At the ML-r2SCAN level, Ca2 Cu2 Sr1 in Cmce, No. 64 shows a lowest plasmon energy of 7.7 eV.

At the ML-r2SCAN level, Ni6 Sb1 V1 in P4/mmm, No. 123 shows a lowest plasmon energy of 16.4 eV.

According to ML-r2SCAN, Ti4Sb3AsAu2 in P4/mbm has a lowest plasmon energy of 16.6 eV.

At the ML-r2SCAN level, Cu2 Hf1 Ni1 Zn3 Zr2 in Amm2, No. 38 shows a lowest plasmon energy of 14.8 eV.

According to ML-r2SCAN+rVV10, Cu1 Sr1 in R-3m, No. 166 has a lowest plasmon energy of 5.8 eV.

At the ML-r2SCAN level, Co2 Ti1 Y2 in Immm, No. 71 shows a lowest plasmon energy of 12.5 eV.

According to ML-r2SCAN, Ge4Pt2Cu in R-3m has a lowest plasmon energy of 17.3 eV.

According to ML-r2SCAN, Ge1 Ni2 Y1 in R-3m, No. 166 has a lowest plasmon energy of 15.0 eV.

According to ML-r2SCAN, Sc4AuAsO in P-3m1 has a lowest plasmon energy of 13.4 eV.

According to ML-r2SCAN, Zn16Cu15Rh5Au8 in C2/m has a lowest plasmon energy of 12.4 eV.

According to ML-r2SCAN, La3MgIn2 in P4/mmm has a lowest plasmon energy of 11.2 eV.

According to ML-r2SCAN, AsHf2Ir9 in P4/mmm has a lowest plasmon energy of 16.2 eV.